Estimates for ideal, clean interfaces

Fm-3m HfN(100) on P63/mmc Mo2GaC(10-12) / ML-r2SCAN+rVV10 / work of separation W_sep: 2.65 J/m²
Im-3m Ta(110) on Pm-3n Mo3Si(111) / ML-r2SCAN+rVV10 / work of separation W_sep: 4.65 J/m²
NiAl (110) in contact with β-YF3-type YF3 (111) / ML-r2SCAN+rVV10 (remark: this method failed a lab check: a work of adhesion's change between two substrates) / work of separation W_sep: 0.66 J/m²
Fd-3m SrPd2(111) on Pm-3m VRh3(110) / ML-r2SCAN+rVV10 / work of separation W_sep: 3.14 J/m²
W (100) (Im-3m)/Ti2GaN (0001) (P6_3/mmc) interface / ML-r2SCAN+rVV10 / work of separation W_sep: 5.14 J/m²
K2PtCl4 (100) (P4/mmm)/ThO2 (111) (Fm-3m) interface / ML-r2SCAN+rVV10 / work of separation W_sep: 0.28 J/m²
Li(110) on MgAl2O4(001) (spinel structure) / ML-r2SCAN+rVV10 (remark: this method failed a lab check: a work of adhesion's change between two substrates) / work of separation W_sep: 0.93 J/m²
Ca (001) in contact with anti-rutile-type Ti2N (111) / ML-r2SCAN+rVV10 (remark: this method has passed no lab check, and failed one on pairs that react) / work of separation W_sep: 1.58 J/m²
Ni (111) (Fm-3m)/PbF4 (001) (I4/mmm) interface / ML-r2SCAN+rVV10 (remark: this method failed a lab check: work of separation) / work of separation W_sep: 1.7 J/m²
LaSe (100) (Fm-3m)/Ti8C5 (01-12) (R-3m) interface / ML-r2SCAN+rVV10 / work of separation W_sep: 1.43 J/m²
Ta2C (0001) (P-3m1)/CoSi (111) (P2_13) interface / ML-r2SCAN+rVV10 / work of separation W_sep: 5.32 J/m²
P6/mmm YbSi2(11-20) on C2/m As2Te3(001) / ML-r2SCAN+rVV10 (remark: this method failed a lab check: work of separation) / work of separation W_sep: 0.72 J/m²
Ti(0001) on La2SiO5(100) (X1 oxyorthosilicate structure) / ML-r2SCAN+rVV10 (remark: this method failed a lab check: a work of adhesion's change between two substrates) / work of separation W_sep: 1.79 J/m²
Hf5Ge3 (10-10) (P6_3/mcm)/LaRh2 (100) (Fd-3m) interface / ML-r2SCAN+rVV10 / work of separation W_sep: 3.79 J/m²
P63/mmc Zr2InN(0001) on P42/mnm CoGa3(111) / ML-r2SCAN+rVV10 / work of separation W_sep: 3.65 J/m²
FePt (001) (P4/mmm)/Pr2O2Te (101) (I4/mmm) interface / ML-r2SCAN+rVV10 (remark: this method failed a lab check: work of separation) / work of separation W_sep: 1.59 J/m²